Rough figures, taken from calculations and perturbed at random

ferroelectric orthorhombic HfO2, Sc on Hf's site next to Si on Hf's site by approximate HSE06 → binding energy (positive if they attract) (Sc_Hf(-1) + Si_Hf(0) → Sc_Hf–Si_Hf(-1)) 0.2 eV
wurtzite AlN, Si on Al's site next to Zr on Al's site by approximate HSE06 → complex binding energy, Si_Al(+1) + Zr_Al(+1) → Si_Al–Zr_Al(+2) -0.69 eV